monolayer PtTe2 on TiSe2 by ML-r2SCAN+rVV10 -> unrelaxed work of separation W_sep 0.3 J/m2
monolayer Bi2Te3 on Tl(10-10) by ML-r2SCAN+rVV10 -> unrelaxed work of separation W_sep 0.5 J/m2
1L BiOCl contacted by PdTe₂ by ML-r2SCAN+rVV10 -> unrelaxed work of separation W_sep 0.2 J/m2
1L PbI₂ contacted by ZrN(100) by ML-r2SCAN+rVV10 -> unrelaxed work of separation W_sep 1.5 J/m2